Machine-learning estimates, not calculations

[surrogate HSE06] α-Al2O3, Fe_Al-Si_Al pair (remark: shallow levels aren't counted): (-2/-3) level measured from the valence band maximum = 7.77 eV
[estimated HSE06] monoclinic HfO2, complex of one C atom in place of a host Hf atom and Lu at a site normally held by Hf at nearest-neighbour separation (remark: shallow levels aren't counted): ε(+2/+1) above the valence band maximum = 0.54 eV
[ML-HSE06] 4H-SiC, Ca_Si-F_Si pair (remark: shallow levels aren't counted): transition level above valence band (+1/0) = 1.11 eV